{"compound": "junction between PbTi₀.₇₅Zr₀.₂₅O₃ and KNbO₃, strained to PbHfO₃ (001)", "method": "an ML model of a dielectric-dependent hybrid+SOC", "remark": "this method failed a lab check", "ΔE_v (PbZr₀.₂₅Ti₀.₇₅O₃ relative to KNbO₃) [eV]": 0.59}
{"compound": "ThO₂(110)–Cu(001) interface", "method": "ML-r²SCAN+rVV10 with HSE06 band edges", "electron barrier height [eV]": 3.01}
{"compound": "Nb", "space_group": "Im-3m", "system": "dilute In solute", "method": "ML-r2SCAN", "solution enthalpy referenced to the pure solute element [eV]": -0.33}
{"compound": "Ag₂AuCa₄", "space_group": "R3̄m", "method": "ML-r2SCAN", "unscreened plasma frequency [eV]": 3.69}
{"compound": "N₂ScSn₁₂", "space_group": "P4̄3m", "method": "ML-r2SCAN", "predicted band gap E_g [eV]": 0.00}
{"compound": "N₃Sr₂V", "space_group": "C2/c", "system": "substitutional O on the N site", "method": "ML-HSE06", "remark": "further charges may be stable", "transition level ε(+/0) measured from the VBM [eV]": 2.16}
{"compound": "non-crystalline SrO–Ta₂O₅ (72.6 mol% SrO, 27.4 mol% Ta₂O₅)", "method": "ML-r²SCAN with HSE06's shift", "remark": "a learned potential made the glass; this method failed a lab check", "predicted E_Tauc [eV]": 5.22}
{"compound": "non-crystalline TaO₁.₈₂N₀.₄₅", "method": "ML-r2SCAN", "remark": "a learned potential made the glass", "E_form [eV per atom]": -2.37}
{"compound": "Ca₆Ga₁₅Pd₂₀Sc₅Y₄", "space_group": "P2/m", "method": "ML-r2SCAN", "shear modulus of elasticity [GPa]": 40.6}
{"compound": "Cr₂N₆Sr₅", "space_group": "C2/c", "system": "interstitial Sr", "method": "ML-r²SCAN+rVV10 with HSE06 band edges", "remark": "further charges may be stable", "transition level ε(0/−) measured from the VBM [eV]": 1.54}
{"compound": "junction between Ag₀.₅K₀.₅NbO₃ and K₀.₅Ag₀.₅Ta₀.₅Nb₀.₅O₃, strained to CaSnO₃ (001)", "method": "an ML model of a dielectric-dependent hybrid+SOC", "remark": "this method failed a lab check", "ΔE_c (K₀.₅Ag₀.₅Ta₀.₅Nb₀.₅O₃ relative to K₀.₅Ag₀.₅NbO₃) [eV]": 0.26}
{"compound": "Ag₂Cr₂Se₆Ti", "space_group": "P3̄1m", "system": "chromium–titanium anti-site defect pair, charge: 0", "method": "ML-r2SCAN", "swap energy ΔE_swap for two nearby atoms [eV]": 0.02}